Estimated by a model fitted to DFT

A nearest-neighbor pair of a Cr_i interstitial and In replacing a Zr atom in monoclinic ZrO2 in P21/c was studied in surrogate HSE06 (remark: shallow levels aren't counted), where its transition level for +1/0 relative to the VBM equals 2.97 eV.

In on Ge's site next to Zn on Ge's site in diamond-cubic Ge in Fd-3m was studied in ML-estimated HSE06 (remark: shallow levels aren't counted), where its -1/-2 charge-state transition energy above the VBM equals 0.33 eV.

Within ML-predicted HSE06, O at a Mg site beside a C atom occupying an O site in rock-salt MgO (remark: shallow levels aren't counted) is found to have a position of the -1/-2 level above the VBM of 4.27 eV.

P on Al's site next to interstitial C in α-Al2O3 was studied in estimated HSE06 (remark: shallow levels aren't counted), where its -2/-4 thermodynamic level (from VBM) equals 6.91 eV.